Estimated by a model fitted to DFT

| crystal | symmetry | system | theory | result |
|---|---|---|---|---|
| Si-I | - | vanadium in an interstitial position complexed with arsenic on a lattice site | ML-predicted DFT-HSE06 | binding energy for Fermi level in the middle of the gap (positive if bound) -0.24 eV |
| HfO2 | Pca21 | Mn on Hf's site next to W on Hf's site | ML-estimated DFT-HSE06 | binding energy for (Mn_Hf-W_Hf)⁺¹ from Mn_Hf⁻¹ + W_Hf⁺² (positive if bound) 0.63 eV |
| zinc-blende SeZn | - | fluorine–cadmium defect pair (Fᵢ–Cd_Zn) | ML-predicted DFT-HSE06 | binding energy for (Cd_Zn-Fᵢ)⁺¹ from Cd_Zn⁰ + Fᵢ⁺¹ (positive if bound) 0 eV |
| Si2N2O | Cmc21 | B on Si's site next to S on O's site | surrogate DFT-HSE06 | binding energy for neutral defects (positive if bound) 1.95 eV |
| tetragonal SrTiO3 | I4/mcm | Hf on Sr's site next to Sc on Ti's site | ML-predicted DFT-HSE06 | binding energy for (Hf_Sr-Sc_Ti)⁰ from Hf_Sr⁺¹ + Sc_Ti⁻¹ (positive if bound) 0.04 eV |
| wurtzite GaN | P6₃mc | yttrium–carbon defect pair (Y_Ga–C_N) | ML-DFT-HSE06 | binding energy for (C_N-Y_Ga)⁻¹ from C_N⁻¹ + Y_Ga⁰ (positive if bound) -0.43 eV |
| 4H-SiC | P63mc | Sc on C's site next to Te on Si's site | ML-estimated DFT-HSE06 | binding energy for (Sc_C-Te_Si)⁻¹ from Sc_C⁻¹ + Te_Si⁰ (positive if bound) 0.97 eV |
| rhombohedral AlLaO₃ | R3̄c | vacancy–niobium defect pair (V_La–Nb_Al) | ML-DFT-HSE06 | binding energy for (Nb_Al-V_La)⁺¹ from Nb_Al⁺² + V_La⁻¹ (positive if bound) 0.74 eV |